{"compound": "In₃LaPd₂", "space_group": "Cmmm", "method": "ML-r2SCAN meta-GGA", "lowest unscreened intraband plasma energy over electric-field directions [eV]": 4.6}
{"compound": "PPd₆Si₂", "space_group": "P-62m", "method": "ML-r2SCAN meta-GGA", "lowest unscreened intraband plasma energy over electric-field directions [eV]": 4.0}
{"compound": "AlNiPd", "space_group": "C2/m", "method": "ML-r2SCAN meta-GGA", "lowest unscreened intraband plasma energy over electric-field directions [eV]": 4.4}
{"compound": "Ga₃SnZn₁₂", "space_group": "P4/mmm", "method": "ML-r2SCAN meta-GGA", "lowest unscreened intraband plasma energy over electric-field directions [eV]": 9.2}
{"compound": "BiCuSn₂", "space_group": "P4/mmm", "method": "ML-r²SCAN+rVV10", "lowest unscreened intraband plasma energy over electric-field directions [eV]": 7.1}
{"compound": "Ca₂Ru₇Si", "space_group": "P-4m2", "method": "ML-r2SCAN meta-GGA", "lowest unscreened intraband plasma energy over electric-field directions [eV]": 1.7}
{"compound": "FeCo2Ir9", "space_group": "P4/mmm", "method": "ML-r2SCAN meta-GGA", "lowest unscreened intraband plasma energy over electric-field directions [eV]": 4.4}
{"compound": "Al₄HfIr", "space_group": "Cmcm", "method": "ML-r2SCAN meta-GGA", "lowest unscreened intraband plasma energy over electric-field directions [eV]": 2.7}
{"compound": "Cu₄Sn₂Ta₃", "space_group": "P-62m", "method": "ML-r2SCAN meta-GGA", "lowest unscreened intraband plasma energy over electric-field directions [eV]": 2.2}
{"compound": "GeSeTi₃", "space_group": "Cmcm", "method": "ML-r2SCAN meta-GGA", "lowest unscreened intraband plasma energy over electric-field directions [eV]": 2.0}
{"compound": "Y4Pt3Cu", "space_group": "Pm", "method": "ML-r2SCAN meta-GGA", "lowest unscreened intraband plasma energy over electric-field directions [eV]": 2.8}
{"compound": "AsOSc₄Sn", "space_group": "Cmcm", "method": "ML-r2SCAN meta-GGA", "lowest unscreened intraband plasma energy over electric-field directions [eV]": 2.1}